* C4H14N2O6S2Zn (C2/c): ML-r2SCAN+rVV10 effective mass of holes 8.4 m_0
* InSbO3 (P2_1/c): ML-r2SCAN effective mass of holes 2.32 m_0
* La4Hf4TaAs3O24 (Cm): ML-r2SCAN+rVV10 effective mass of holes 4.5 m_0
* Cs2Li2HfSe4 (C222): ML-r2SCAN+rVV10 effective mass of holes 1.31 m_0